Crystal & Symmetry & Theory & Separation of the two highest valence bands in the VBM spin channel [eV] \\
\hline
LiSr3MoO6 & C2/c & ML-r²SCAN+U & 0.00 \\
BaIn2CrF8 (barium indium chromium fluoride) & P-1 & ML-r²SCAN+U & 0.21 \\
Li6NiNbS8 (lithium nickel niobium sulfide) & P-43m & ML-r²SCAN+rVV10 & 0.04 \\
Mg6Co3GaO12 (magnesium cobalt gallium oxide) & C2 & ML-r²SCAN+U & 0.02 \\
CaMnSi2Se6 & C2/c & ML-r2SCAN & 0.01 \\
Pb3NiAlO6 & C2/c & ML-r²SCAN+U & 0.02 \\
K3LiCr2S4O4 & R3 & ML-r2SCAN & 0.05 \\
EuH2GeO4 & P-1 & ML-r2SCAN & 0.00 \\
Ra2CeRuO6 (radium cerium ruthenium oxide) & Fm-3m & ML-r2SCAN & 0.69 \\
Tm2Cu2O5 (thulium copper oxide) & P-1 & ML-r2SCAN & 0.01 \\
BaCeCl5 (barium cerium chloride) & C2/c & ML-r²SCAN+U & 0.01 \\
6H-perovskite Ba3LuRu2O9 & - & ML-r2SCAN & 0.01 \\